Calculated results with some random noise added

- zinc-blende GaAs, As vacancy beside a B atom occupying a Ga site: approximate HSE06 (remark: B_Ga–v_As can rearrange into a lower defect; v_As can rearrange into a lower defect) pair binding energy (B_Ga(0) + v_As(+1) → B_Ga–v_As(+1)) 0.29 eV
- monoclinic ZrO2 [P21/c], magnesium on the zirconium site paired with niobium replacing a zirconium atom: approximate HSE06 thermodynamic -1/-2 level above the valence band 4.1 eV
- 2H-WSe2, single Se vacancy adjacent to a vacant W site: approximate HSE06 (remark: v_Se–v_W(-3) may not be converged; the host may rearrange around v_Se–v_W(-2)) distance of the -2/-3 level below the conduction band 0.12 eV
- α-quartz SiO2, 1NN complex of the Sn_Si substitutional defect with Na at an interstitial site: approximate HSE06 energy released by the reaction Sn_Si(0) + Na_i(+1) → Sn_Si–Na_i(+1) 0.64 eV
- zinc-blende CdTe, first-neighbour pair formed by In occupying one Cd site and the Na-on-Cd substitution: approximate HSE06 binding energy in the neutral charge state 1.54 eV
- 4H-SiC [P63mc], F_i interstitial beside a C_Si substitution: approximate HSE06 (remark: the host may rearrange around C_Si–F_i(+1); C_Si–F_i can rearrange into a lower defect) ε(+1/-1) above the valence band maximum 1.51 eV
- rhombohedral LaAlO3, interstitial Co atoms with charge +1: approximate r2SCAN (remark: At the highest saddle the closed shell isn't the lowest electronic state; If the spin changes on the way, to 2 unpaired electrons, the barrier in r2SCAN could be as low as 1.99 eV; If the spin changes on the way, to 2 unpaired electrons, the barrier in HSE06 could be as low as 1.74 eV) long-range migration barrier (along [1 2 -1]) 2.82 eV
- wurtzite GaN [P63mc], B_Ga-Mn_Ga pair: approximate HSE06 neutral-state association energy 0.22 eV
- cubic BN, Be_B-V_B pair: approximate HSE06 (remark: Be_B–v_B(-4) may not be converged; Be_B–v_B can rearrange into a lower defect; v_B(-3) may not be converged) pair binding energy for a Fermi level at the conduction band's bottom -1.97 eV
- Co [P63/mmc], vacancy-mediated tungsten diffusion, hcp, on Co's site, paired with a vacancy of Co: approximate r2SCAN energy barrier for diffusion (excluding formation) (in all three dimensions) 0.07 eV
- quartz-type GeO2, Al substituting for Ge next to substitutional Hf on the Ge site: approximate HSE06 (remark: the host may rearrange around Al_Ge–Hf_Ge(+1)) +1/0 charge-state transition energy above the VBM 0.56 eV
- GaP [F-43m], Ca migration by the vacancy mechanism, zinc-blende, on Ga's site, paired with a vacancy of Ga, charge -4: approximate r2SCAN (remark: The guest and the vacancy have formal charges of one sign, so they may repel, and be kept together only by the definition; The r2SCAN search in 216 sites also met a path whose top is at only about 1.9 eV) migration barrier (in all three dimensions) 2.21 eV
- monoclinic Ga2O3, interstitial H beside Cl on the O site: approximate HSE06 binding energy of the 0 complex -0.53 eV
- ZnSe [F-43m], Mg migration by the vacancy mechanism, zinc-blende, on Zn's site, paired with a vacancy of Zn, charge -2: approximate HSE06 migration barrier (in all three dimensions) 1.36 eV
- tetragonal SrTiO3, substitutional Sc on the Ti site immediately neighbouring the Al-on-Ti substitution: approximate HSE06 (remark: sensitive to the host's soft mode; the perfect host can distort, which the reference lacks; the host may rearrange around Al_Ti–Sc_Ti(0)) (0/-2) level measured from the valence band maximum 0.67 eV
- cubic Sc2O3 [Ia-3], N atom occupying an O site: approximate HSE06 energy of the 0/-1 transition above the valence band top 2.09 eV
- LiTaO3 [R3c], interstitial Ru in the +2 charge state, rhombohedral: approximate r2SCAN diffusion barrier (in all three dimensions) 2.94 eV
- bulk 2H-WS2, Cl on S's site next to Mo on W's site: approximate HSE06 complex binding energy, Cl_S(+1) + Mo_W(0) → Cl_S–Mo_W(+1) 0.03 eV
- bixbyite In2O3, interstitially diffusing Mo, q = +6: approximate HSE06 (remark: r2SCAN's barrier changed by -0.56 eV from the smaller supercell to the larger, so it may not be converged in the cell's size; In r2SCAN another form that isn't compact lies up to 0.7 eV below the one that the barrier counts from; The lowest form's or the saddle's largest moves, in the smaller cell and then in HSE06, add up to over 0.8 Å, so HSE06's value is less sure) rate-limiting migration barrier (in all three dimensions) 2.52 eV
- zinc-blende InP, P on In's site next to a vacancy of In: approximate HSE06 (remark: P_In–v_In(+1) can rearrange into a lower defect; P_In–v_In can rearrange into a lower defect; v_In can rearrange into a lower defect) binding energy (positive if they attract) (P_In(+2) + v_In(-1) → P_In–v_In(+1)) 1.11 eV
- TiN, vacancy-assisted Pd on Ti sites (with V_Ti), rock-salt: approximate r2SCAN hopping barrier for long-range diffusion (in all three dimensions) 2.66 eV
- monoclinic HfO2, first-neighbour pair formed by a single Ca atom replacing Hf and substitutional Y on the Hf site: approximate HSE06 (remark: the host may rearrange around Ca_Hf–Y_Hf(-1)) (-1/-3) level measured from the valence band maximum 1.59 eV
- HfZrO4 [Pc], nearest-neighbor pair of Ta substituting for Hf and F substituting for O, an ordered alloy: approximate HSE06 binding energy (positive if they attract) (F_O(+1) + Ta_Hf(+1) → F_O–Ta_Hf(+2)) 0.31 eV
- BAs, vacancy-mediated P_As (V_As partner) with charge +1, zinc-blende: approximate r2SCAN (remark: r2SCAN's barrier changed by +0.53 eV from the smaller supercell to the larger, so it may not be converged in the cell's size; The final single points moved r2SCAN's barrier by -0.16 eV, so it depends on the k-points, or on which electronic state a run finds; In r2SCAN the search met a form with two or more host atoms on other elements' sites, 4.3 eV under the path's top; In r2SCAN a state with 2 unpaired electrons is lower at the lowest form or the saddle, and no path was calculated in it) energy barrier for diffusion (excluding formation) (in all three dimensions) 6.09 eV